{"compound": "amorphous Y44Mo31Ti15Al10 oxide", "method": "ML-r²SCAN with HSE06's shift", "remark": "a learned potential made the glass; this method failed a lab check", "predicted Tauc band gap [eV]": 4.1}